Rough figures, taken from calculations and perturbed at random

Crystal	Case	Method	Energy of the +1/0 transition above the valence band top [eV]
hexagonal GaN	As_N-B_Ga pair	approximate HSE06	0.3